Zr19In20 [P-1], (001) surface / an ML model of the study of adsorption in HSE06+D4 (starting from r2SCAN's structures) / CO adsorption energy (HSE06+D4): -2.2 eV
Nb4CoSi [I422], (101) surface / ML-RPBE / OH adsorption energy (RPBE): -1.6 eV
Pd4AgAl [Pmn21], (120) surface / ML-RPBE / CO adsorption energy (RPBE): -1.4 eV
Ni7PdGe8 [P-1], (001) surface / ML-BEEF-vdW, on RPBE's structures / ΔE_ads of H* (DFT, BEEF-vdW): 0.0 eV
CrRh6Zn (101) surface [P4/mmm, #123] / an ML model of the study of adsorption in HSE06+D4 (starting from r2SCAN's structures) / H* adsorption energy ΔE_ads (hybrid DFT, HSE06+D4): -0.8 eV
Sc2ZnTiO6 (010) surface [P2_1/c, #14] / ML-r2SCAN / CO adsorption energy using the regularized-restored SCAN (r²SCAN) functional: -0.6 eV
NaGaSiO4 (010) surface [Pnma, #62] / ML-r2SCAN / CO adsorption energy using the regularized-restored SCAN (r²SCAN) functional: -0.5 eV
Ba10Ga15Pt3Rh6 [P42/mnm], (110) surface / ML-BEEF-vdW, on RPBE's structures / ΔE_ads of O* (DFT, BEEF-vdW): -1.5 eV
V8Ru4Pd3 [I4/mmm], (103) surface / ML-RPBE / OH adsorption energy (RPBE): -1.6 eV
Pb3O4 (100) surface [P2_1/c, #14] / an ML model of the study of adsorption in HSE06 (starting from r2SCAN's structures) / Ead of F using HSE06: 1.5 eV
PdIn (0001) surface [P6/mmm, #191] / ML-r2SCAN / NH3 adsorption energy using the regularized-restored SCAN (r²SCAN) functional: -0.6 eV
Nb2Ge [P-62m], (11-21) surface / ML-RPBE / RPBE adsorption energy of H: -1.1 eV
Co6GaAl5 (201) surface [Cmmm, #65] / ML-RPBE / RPBE adsorption energy of C: 1.9 eV
AgWRu2 [Fm-3m], (110) surface / ML-RPBE / CO adsorption energy (RPBE): -1.9 eV
CaSbPb6AuS9 [P-1], (102) surface / ML-r2SCAN / H2O adsorption energy using the regularized-restored SCAN (r²SCAN) functional: -0.6 eV
Cr6C5N (131) surface [C2/m, #12] / ML-r2SCAN / Ead of H using r²SCAN: -0.5 eV